## Au3Cu/GaN(000-1) Schottky contact
ML-r2SCAN with HSE06 band edges results
remark: this method failed a lab check
Φ_Bn: 2.29 eV

## YB12 on F-terminated diamond(001)
ML-r2SCAN with HSE06 band edges results
remark: this method failed a lab check
Φ_Bn: 1.11 eV

## OsO2/H-terminated diamond(100) Schottky contact
ML-r2SCAN with HSE06 band edges results
remark: this method failed a lab check
Φ_Bn: 4.91 eV

## Be4B/ZnTe(110) Schottky contact
ML-r2SCAN with HSE06 band edges results
remark: this method failed a lab check
Φ_Bn: 0.77 eV

## Hf5Si3/c-BN(110) Schottky contact
ML-r2SCAN with HSE06 band edges results
remark: this method failed a lab check
Φ_Bn: 3.03 eV

## PtSn/AlGaAs2(001) Schottky contact
ML-r2SCAN with HSE06 band edges results
remark: this method failed a lab check
Φ_Bn: 0.99 eV

## FeCo2Si/Si(110) Schottky contact
ML-r2SCAN with HSE06 band edges results
remark: this method failed a lab check
Φ_Bn: 0.49 eV

## ReB2/F-terminated diamond(100) Schottky contact
ML-r2SCAN with HSE06 band edges results
remark: this method failed a lab check
Φ_Bn: 1.16 eV

## AuPb2 on Si(111), with segregated C
ML-r2SCAN with HSE06 band edges results
remark: this method failed a lab check
Φ_Bn: 0.70 eV

## TiSb on ZnSe(001)
ML-r2SCAN with HSE06 band edges results
remark: this method failed a lab check
Φ_Bn: 0.85 eV

## AuCu/α-Ga2O3(11-20) Schottky contact
ML-r2SCAN with HSE06 band edges results
remark: this method failed a lab check
Φ_Bn: 1.11 eV

## GdSi on Ge(110)
ML-r2SCAN with HSE06 band edges results
remark: this method failed a lab check; 4f levels left out
Φ_Bn: 0.51 eV

## ZrB2/GaN(10-10) Schottky contact
ML-r2SCAN with HSE06 band edges results
remark: this method failed a lab check
Φ_Bn: 0.86 eV

## AuZn/GaN(10-10) Schottky contact
ML-r2SCAN with HSE06 band edges results
remark: this method failed a lab check
Φ_Bn: 1.23 eV

## MgGa2/AlN(10-10) Schottky contact
ML-r2SCAN with HSE06 band edges results
remark: this method failed a lab check
Φ_Bn: 2.48 eV

## RhPb2/ZnO(0001) Schottky contact
ML-r2SCAN with HSE06 band edges results
remark: this method failed a lab check
Φ_Bn: -0.53 eV

## IrSn/Si(110) Schottky contact, with H segregation
ML-r2SCAN with HSE06 band edges results
remark: this method failed a lab check
Φ_Bn: 0.64 eV

## Nb6C5/Ge(110) Schottky contact
ML-r2SCAN with HSE06 band edges results
remark: this method failed a lab check
Φ_Bn: 0.48 eV

## ZrOs/6H-SiC(000-1) Schottky contact
ML-r2SCAN with HSE06 band edges results
remark: this method failed a lab check
Φ_Bn: 1.63 eV

## HfNi2Si2 on ZnTe(110)
ML-r2SCAN with HSE06 band edges results
remark: this method failed a lab check
Φ_Bn: 1.15 eV

## Zr5Ge3 on InAlP2(001)
ML-r2SCAN with HSE06 band edges results
remark: this method failed a lab check
Φ_Bn: 1.03 eV

## HfRu/SiGe(100) Schottky contact
ML-r2SCAN with HSE06 band edges results
remark: this method failed a lab check
Φ_Bn: 0.55 eV

## ScNi2Ga/ZnO(0001) Schottky contact
ML-r2SCAN with HSE06 band edges results
remark: this method failed a lab check
Φ_Bn: -0.81 eV

## Y3Si5/SiGe(100) Schottky contact
ML-r2SCAN with HSE06 band edges results
remark: this method failed a lab check
Φ_Bn: 0.44 eV